Machine-learning estimates, not calculations

When Sc3InN(111) with a Tb(0001) overlayer is calculated with ML-predicted r2SCAN+rVV10, the work of separation is 2.6 J/m².
When Ca3BiN(110) with a GaP(110) overlayer is calculated with ML-predicted r2SCAN+rVV10, the work of separation is 0.9 J/m².
When tetragonal MoO2(001) with a DyH2(110) overlayer is calculated with ML-predicted r2SCAN+rVV10, the work of separation is 2.5 J/m².
When V2O5(001) with a RbDyS2(0001) overlayer is calculated with ML-predicted r2SCAN+rVV10, the work of separation is 0.5 J/m².
We ran ML-predicted r2SCAN+rVV10 on V5Si3(101) with a Zr2Ni(110) overlayer and found that its work of separation is 4.2 J/m².
When Y2Si2O7(110) with a LaH2(111) overlayer is calculated with ML-predicted r2SCAN+rVV10 (remark: this method failed a lab check: work of separation), the work of separation is 1.2 J/m².
When the Ce(001)/Ta2Si(101) interface is calculated with ML-predicted r2SCAN+rVV10 (remark: this method has passed no lab check, and failed one on pairs that react), the work of separation is 3.1 J/m².
We ran ML-predicted r2SCAN+rVV10 on Co2MnSn(111) with a Hf2Ge(112) overlayer and found that its work of separation is 4.3 J/m².